# Estimates from a network trained on simulations for known or invented materials (not simulated directly)

- junction between In₀.₁₈₇₅Ga₀.₈₁₂₅P and ZnS₀.₄₃₇₅Te₀.₅₆₂₅ grown on GaAs(001): ML-HSE06 + spin-orbit coupling (remark: this method failed a lab check) valence band lineup (In₀.₁₈₇₅Ga₀.₈₁₂₅P measured from ZnS₀.₄₃₇₅Te₀.₅₆₂₅) -0.13 eV
- Bi–Ta–Li–O glass (17.8 at.% Bi, 13.8 at.% Ta, 4.7 at.% Li and 63.6 at.% O): ML-r2SCAN meta-GGA (remark: a learned potential made the glass) dielectric constant κ (static) 24.9